Machine-learning estimates, not calculations

ML-HSE06 run on diamond cubic Si [Fd-3m], Ag_Si-Ge_Si pair (remark: shallow levels aren't counted) finished: ε(+1/0) referenced to the valence band edge = 0.19 eV
estimated HSE06 run on HfZrO4 [Pc], V_Zr-V_Zr complex, an ordered alloy (remark: shallow levels aren't counted) finished: transition level above valence band (-6/-8) = 2.58 eV
ML-estimated HSE06 run on cubic BAs, substitutional P on the B site with As on the B sublattice as its nearest neighbour (remark: shallow levels aren't counted) finished: ε(+1/0) referenced to the valence band edge = 1.3 eV
ML-predicted HSE06 run on monoclinic HfO2 [P21/c], interstitial C atom with the Fe_Hf substitutional defect as its nearest neighbour (remark: shallow levels aren't counted) finished: transition level above valence band (-2/-4) = 4.43 eV
ML-estimated HSE06 run on zinc-blende ZnSe, C interstitial directly beside a single N atom replacing Se (remark: shallow levels aren't counted) finished: transition level for +1/0 relative to the VBM = 1.37 eV
estimated HSE06 run on θ-Al2O3, Na on Al's site next to interstitial Fe (remark: shallow levels aren't counted) finished: +2/+1 level relative to the VBM = 0.9 eV
estimated HSE06 run on SiGe, ordered as zinc blende (the real alloy is random), P_Si-Pt_Si complex (remark: shallow levels aren't counted) finished: 0/-1 ionization level above the VBM = 0.81 eV
ML-predicted HSE06 run on fluorite CaF2, I on F's site next to Si on Ca's site (remark: shallow levels aren't counted) finished: transition level above valence band (+2/0) = 6.55 eV